Predictions of a model fitted to DFT for known or invented materials (not calculations).

- In0.3125Ga0.6875Sb/Zn0.9375Mg0.0625Te on In0.25Al0.75Sb(001): ML-HSE06 with spin–orbit coupling (remark: this method failed a lab check) valence band offset ΔEv (positive if lower in Zn0.9375Mg0.0625Te) 0.69 eV
- strontium gallium arsenide Sr3Ga2As4 [C2/c, #15], C replacing As (C_{As}): an ML model of the study of a defect (r2SCAN+rVV10, against HSE06's band edges) (remark: further charges may be stable) E_f(defect) at EF = (EV + EC)/2 for the most favorable chemical potentials 2.32 eV
- junction between GaAs0.5625P0.3125Sb0.125 and GaAs, coherently strained to (001)-oriented GaAs0.25P0.75: ML-HSE06 with spin–orbit coupling (remark: this method failed a lab check) valence band offset ΔEv (positive if lower in GaAs) 0.09 eV
- barium strontium ruthenium oxide BaSr5Ru3O12 [Immm, #71]: ML-r²SCAN ΔHf -2.34 eV/atom
- LaNSe2 [Pbcm, #57], (1 1 0) facet, from the bulk band edges: ML-r2SCAN+rVV10 ionization potential (IP) 5.22 eV
- Sr-Hf-In-Ag compound Sr7HfIn42Ag21 [P21/m, #11], (0 1 2) facet: ML-r²SCAN electron work function 3.85 eV
- TbGd3Te2Se4 [Immm, #71]: ML-HSE06 (remark: 4f levels left out) predicted electronic band gap 1.63 eV
- scandium gallium sulfide ScGa3S6 [P31, #144], Sc antisite on the Ga site (Sc_{Ga}), Δμ at the growth limit of lowest defect ΔHf: ML-r2SCAN+rVV10 with HSE06 band edges (remark: further charges may be stable) formation energy with the Fermi level at midgap 0.67 eV
- scandium bismuth telluride Sc5Bi4Te [R-3m, #166]: ML-r²SCAN electrical resistivity at 300 K 35.9 μΩ·cm
- Re(0001) on C(001) (diamond type): ML-r2SCAN+rVV10 (remark: this method failed a lab check) ideal work of separation 4.19 J/m²
- amorphous La77Al15Sr8 oxide: ML-r2SCAN+rVV10 (remark: a learned potential made the glass) Young's modulus 78 GPa
- melt-quenched amorphous Al2O3-La2O3-Sc2O3-SiO2 (26.9 mol% La2O3, 14.8 mol% SiO2 and 8.3 mol% Sc2O3, balance Al2O3): an ML model of a learned potential specific mass 4.14 g/cc
- strontium gold fluoride SrAu2F8 [Pm-3m, #221], In replacing Au (In_{Au}): ML-HSE06 (remark: further charges may be stable) (0/+1) donor level above the valence band 0.63 eV
- Pb(100)/single-layer antimonene: ML-r2SCAN+rVV10 with HSE06 band edges (remark: this method failed a lab check) Schottky barrier to the conduction band 0.68 eV
- ZnGeAs2 [I-42d], (103) surface: ML-PBEsol E_surf 0.82 J/m²
- a-Ca77Nb14B5La4: ML-r²SCAN (remark: a learned potential made the glass; the modulus is about 15% above a fully relaxed glass's) Young's modulus 19.8 GPa
- ordered Cs0.25Li0.75Cd2GaTe4 [Pm, #6]: ML-r2SCAN+rVV10 ΔHf -0.61 eV/atom
- cubic CoAl(111) on a rhombohedral AlF3(0001) substrate: ML-r2SCAN+rVV10 with HSE06 band edges (remark: this method failed a lab check) Schottky barrier to the conduction band 3.39 eV
- TlZn(MoO4)Cl [P21/c, #14]: ML-r²SCAN predicted electronic band gap 3.96 eV
- TeOF4 [R3m, #160]: ML-HSE06 electronic part of the relative permittivity (εel) 2.13
- cubic YMg(100) on a hexagonal CaAgAs(10-10) substrate: ML-r2SCAN+rVV10 with HSE06 band edges (remark: this method failed a lab check) Schottky barrier to the conduction band -0.05 eV
- In0.3125Ga0.6875As0.1875Sb0.8125/CdSe0.5Te0.5 on CdSe(001): ML-HSE06 with spin–orbit coupling (remark: this method failed a lab check) valence band offset ΔEv (positive if lower in CdSe0.5Te0.5) 0.85 eV
- AlGaB3Mo3 [C2/m, #12]: ML-r²SCAN average linear thermal expansion coefficient at 300 K 7.0 10⁻⁶/K
- melt-quenched amorphous SiO2-La2O3-Al2O3 (18.2 mol% La2O3 and 11.7 mol% Al2O3, balance SiO2): ML-HSE06 (remark: a learned potential made the glass) predicted Eg including tail states 5.73 eV